{"formula": "AgLaSrSe2S", "sg": "Cmcm", "case": "F substitutional on Se, defect formation energy minimized over growth conditions", "xc": "ML-r²SCAN+rVV10 with HSE06 band edges", "remark": "further charges may be stable", "energy of defect formation with the Fermi level at the gap centre [eV]": 1.85}